Na10Si5P4N6 (P6_3mc, hexagonal) by ML-r²SCAN shifted to the HSE06 gap -> onset of direct absorption at 1 per μm 2.9 eV
C6H6ClN5 (P2_1, monoclinic) by ML-r²SCAN with spin–orbit coupling -> conduction spin splitting 0 meV